Machine-learning estimates, not calculations

- GeO2 in P42/mnm, no. 136, Ga–vacancy pair moving on the Ge sublattice, rutile, 5- charge state: ML-r²SCAN migration barrier 2.47 eV
- SiC in F-43m, N migration by the vacancy mechanism, 3C, on C's site, paired with a vacancy of C, charge -2: ML-estimated HSE06 migration barrier 3.87 eV
- ZnO in P63mc, Te migration by the vacancy mechanism, wurtzite, on O's site, paired with a vacancy of O, charge +1: surrogate HSE06 migration barrier 2.55 eV
- In2O3 in Ia-3, W migration by the interstitial mechanism, bixbyite, charge +1: ML-r²SCAN migration barrier 1.75 eV
- Pt in Fm-3m, no. 225, S–vacancy pair moving on the Pt sublattice, fcc: surrogate r²SCAN migration barrier 0.71 eV
- ZnS in F-43m, no. 216, Mo hopping between interstitial positions, zinc-blende, 1+ charge state: ML-predicted HSE06 migration barrier 1.04 eV
- ZrN in Fm-3m, no. 225, Sn–vacancy pair moving on the Zr sublattice, rock-salt: estimated r²SCAN migration barrier 3.76 eV
- CdTe in F-43m, N migration by the interstitial mechanism, zinc-blende, charge +1: ML-predicted r²SCAN migration barrier 0.83 eV
- Si3N4 in P63/m, no. 176, Zn hopping between interstitial positions, β-phase, 2+ charge state: estimated r²SCAN migration barrier 0.03 eV
- YF3 in Pnma, Ga migration by the interstitial mechanism, orthorhombic, charge +3: estimated r²SCAN migration barrier 1.63 eV
- GaN in P63mc, Ta migration by the vacancy mechanism, wurtzite, on Ga's site, paired with a vacancy of Ga, charge -1: ML-predicted r²SCAN migration barrier 2.59 eV
- AlN in P63mc, vanadium migration by the interstitial mechanism, wurtzite, charge +1: ML-r²SCAN migration barrier 2.25 eV
- Y3Al5O12 in Ia-3d, Pd migration by the interstitial mechanism, garnet, charge 0: estimated r²SCAN migration barrier 0.57 eV
- ZnTe in F-43m, no. 216, Sb hopping between interstitial positions, zinc-blende, neutral charge state: ML-estimated r²SCAN migration barrier 0.57 eV
- CaF2 in Fm-3m, no. 225, Sn–vacancy pair moving on the Ca sublattice, fluorite-type, 2- charge state: ML-r²SCAN migration barrier 2.01 eV
- GaSb in F-43m, no. 216, B hopping between interstitial positions, zinc-blende, 3+ charge state: ML-estimated r²SCAN migration barrier 0.68 eV
- SnO in P4/nmm, no. 129, Mo hopping between interstitial positions, tetragonal, neutral charge state: ML-predicted HSE06 migration barrier 1.08 eV
- Ge in Fd-3m, no. 227, Ni hopping between interstitial positions, diamond-cubic, 1+ charge state: ML-estimated r²SCAN migration barrier 0.1 eV
- YOF in R-3m, no. 166, S hopping between interstitial positions, rhombohedral, neutral charge state: ML-predicted HSE06 migration barrier 1.12 eV
- GaAs in F-43m, no. 216, Sr–vacancy pair moving on the Ga sublattice, zinc-blende, 4- charge state: estimated r²SCAN migration barrier 2.38 eV
- LaAlO3 in R-3c, As migration by the interstitial mechanism, rhombohedral, charge -1: ML-estimated r²SCAN migration barrier 0.99 eV
- ZrO2 in P21/c, no. 14, Ta hopping between interstitial positions, monoclinic, 4+ charge state: estimated r²SCAN migration barrier 2.36 eV
- Al2O3 in R-3c, N migration by the interstitial mechanism, corundum, charge +1: surrogate r²SCAN migration barrier 2.59 eV
- WSe2 in P63/mmc, Fe migration by the interstitial mechanism, bulk 2H, charge +1: ML-predicted r²SCAN migration barrier 0.69 eV